Estimates from a network trained on simulations for real and hypothetical materials (not simulated directly)

Sn2ZnUO6 (space group Immm)
functional: ML-DFT-HSE06
predicted band gap E_g: 2.1 eV

Cr6Si18Ge11P5 (space group P1)
functional: ML-DFT-HSE06
predicted band gap E_g: 0.1 eV

luzonite-type Ga3InN4, Ga vacancy (VGa)
functional: ML-DFT-HSE06
remark: further charges may be stable
charge-state transition level (-1/0) referenced to the VBM: 1.5 eV

MgZnBeO3 (space group C2/c)
functional: ML-DFT-r2SCAN
electron effective mass m*: 0.4 m_0

Amm2 BaTiO3(100) deposited on P6_322 BaAl2O4(0001)
functional: ML-r²SCAN+rVV10 with HSE06 band edges
barrier height for holes going from BaTiO3 to BaAl2O4: 0.5 eV

Al3VO6 (space group P-1)
functional: ML-r²SCAN+U and HSE06
static ε_r: 11

Cu5Mg (space group Im-3m), (3 1 0)-oriented surface
functional: ML-DFT-r2SCAN
H adsorption energy (r2SCAN): -0.4 eV

C8H20Cl2CoN4O4 (space group P-1)
functional: ML-DFT-HSE06
predicted band gap E_g: 4.4 eV